Predictions of a model fitted to DFT for real and hypothetical materials (not first-principles results):

ML-r²SCAN+rVV10 run on MgSr3Rh (Cmc21) finished: ω_p = 2.64 eV